Estimated by a model fitted to DFT

baddeleyite (O2Zr), Cl–Na defect pair (Cl_O–Na_i) by ML-HSE06 → binding energy for Cl_O^{3+} + Na_i^{+} → (Cl_O–Na_i)^{4+} (positive means attraction) -0.27 eV
4H-CSi, C–Li defect pair (C_i–Li_i) by ML-HSE06 (remark: shallow levels aren't counted) → (+/0) defect level above the top of the valence band 1.64 eV
baddeleyite-type HfO2, Ta–Ni defect pair (Ta_Hf–Ni_i) by ML-HSE06 → binding energy for Fermi energy at mid-gap (positive means attraction) -0.16 eV